Estimates, from a fitted model

For each compound: ML-estimated zero-frequency dielectric constant; ML-estimated shear modulus [gigapascals]
Ba0.4Sr0.6CaMo2O8 | 9.9 34
Gd3Fe5S12 | 19.2 30
TaHg2O2F3 | 20.5 20
Ca0.08Sr1.92PrNbCe0.016O6.032 | 33.0 61
Sr2DyTaO6 | 25.3 78
YbHfBiO5 | 26.6 61
cubic Sr3ZnO4 (Fm-3m) | 13.3 54
rhombohedral Rh0.15Lu0.85Sr2O4 (R-3m) | 17.6 52
Sr2NdSbO6 | 17.1 65
Ba2Mg0.98WZn0.02O6 | 18.3 80
Al0.95In0.05As | 10.4 41
CuGe2O7Sr2 | 8.8 37
Pb0.3Sn0.7Se | 194 25
Rb3As2I9 | 15.0 6.5
Ga5SiTe4 | 14.6 21
CsDy2I7 | 7.2 6.0
Sr0.7Ba0.3TaO2N | 101 120
Co4BiB3O10 | 11.9 48
AgTa0.18Nb0.82O3 | 200 60
NaMgAsO4 | 7.2 44
Sr8Si2PtS14 | 11.4 24
Ba2Dy2Cr4H4O19 | 9.2 23
NdHf6TiP7O33 | 11.8 54
Ba2Sr4SiSeO11 | 12.7 39
Sr0.93Ca0.07ZrO3 | 36.2 90
Sr4ErB3O10 | 10.5 41
YbRhO3 | 16.4 73
Sr14Cr4Pt3O26 | 12.0 65
Al4CuO7 | 9.2 100
LiVP2O8 | 7.9 31
RbZn4BCl2O5 | 5.7 17
Ti0.25Zr0.25Hf0.25Sn0.2375Ca0.0125O2 | 27.4 76